Values estimated by a neural network for possibly hypothetical materials (not calculations)

## amorphous Sb44Ge16Te30Se10
ML-r2SCAN+rVV10 results
remark: a learned potential made the glass
formation energy E_f: 0.04 eV/atom

## amorphous Te0.62Ge0.31Sb0.07
ML-r2SCAN+rVV10 results
remark: a learned potential made the glass
formation energy E_f: 0.06 eV/atom

## amorphous Fe0.7Co0.19B0.11
ML-DFT (r2SCAN) results
remark: a learned potential made the glass
formation energy E_f: 0.06 eV/atom

## amorphous Ni64Bi36 oxide
ML-r2SCAN+rVV10 results
remark: a learned potential made the glass
formation energy E_f: -1.32 eV/atom

## amorphous Ta0.85Si0.15O2.43
ML-r2SCAN+rVV10 results
remark: a learned potential made the glass
formation energy E_f: -3.01 eV/atom

## amorphous silicon strontium aluminum oxynitride (Sr/(Si+Sr+Al) = 0.14, Al/(Si+Sr+Al) = 0.13, N/(N+O) = 0.59)
ML-r2SCAN+rVV10 results
remark: a learned potential made the glass
formation energy E_f: -1.90 eV/atom

## amorphous Ni57Si43 oxide
ML-r2SCAN+rVV10 results
remark: a learned potential made the glass
formation energy E_f: -2.37 eV/atom

## amorphous Se0.51Ge0.32S0.17
ML-r2SCAN+rVV10 results
remark: a learned potential made the glass
formation energy E_f: -0.21 eV/atom

## amorphous Se0.47Ge0.28Ga0.14S0.11
ML-r2SCAN+rVV10 results
remark: a learned potential made the glass
formation energy E_f: -0.33 eV/atom

## amorphous Sn0.46In0.37Si0.17O1.81
ML-r2SCAN+rVV10 results
remark: a learned potential made the glass
formation energy E_f: -1.96 eV/atom

## amorphous In48Hf27Ga25 oxide
ML-r2SCAN+rVV10 results
remark: a learned potential made the glass
formation energy E_f: -2.40 eV/atom

## amorphous Si55C36Ga5Ba4 oxide
ML-r2SCAN+rVV10 results
remark: a learned potential made the glass
formation energy E_f: -2.69 eV/atom